Machine-learning estimates, not calculations

Within estimated HSE06, a complex of carbon replacing an oxygen atom and scandium in place of one aluminum atom in α-Al2O3 (remark: shallow levels aren't counted) is found to have a E(0/-1) − E_VBM of 3.77 eV.
Ge on Zn moving with a neighbouring V_Zn carrying total charge 0 in ZnTe (F-43m) (zinc-blende) was studied in estimated r2SCAN, where its energy barrier for diffusion (excluding formation) equals 1.66 eV.
Within surrogate r2SCAN, As_S + V_S complex carrying total charge -1 in ZnS (zinc-blende) is found to have a hopping barrier for long-range diffusion of 2.54 eV.
Ga on Al's site next to La on Al's site in 2H-AlN was studied in ML-predicted HSE06, where its binding energy when E_F lies at the conduction band's bottom equals 0.02 eV.
Within surrogate HSE06, the In_Ti-Cu_i complex in anatase TiO2 (remark: shallow levels aren't counted) is found to have a location of ε(+2/+1) above the valence band edge of 0.73 eV.
Mo on Sc's site next to Si on Sc's site in C-type Sc2O3 was studied in ML-estimated HSE06, where its binding energy with pair and constituents neutral equals 0.72 eV.
A complex of substitutional P on the O sublattice and the O vacancy in hexagonal La2O3 was studied in ML-HSE06, where its charge-conserving binding energy for P_O(-1) + v_O(+2) → P_O–v_O(+1) equals 1 eV.
Within ML-predicted HSE06, one Sb atom in place of a host Ga atom in the first coordination shell of substitutional Mg on the Ga site in zinc-blende GaAs is found to have a binding energy evaluated at the valence band's top of 0.54 eV.
N on the O site beside an Al atom occupying a Zn site in wurtzite ZnO was studied in ML-HSE06 (remark: shallow levels aren't counted), where its +1/0 thermodynamic level (from VBM) equals 0.57 eV.
Diffusing Zr interstitials with charge 0 in SiO2 (P3221) (α-quartz) was studied in ML-estimated HSE06, where its migration barrier equals 0.77 eV.
Within ML-HSE06, Si on Ga's site next to Y on Ga's site in wurtzite GaN is found to have an equilibrium binding energy at the valence band's top of 0.14 eV.
S(i)^-2 in LaAlO3 (R-3c) (rhombohedral) was studied in surrogate r2SCAN, where its long-range migration barrier equals 1.3 eV.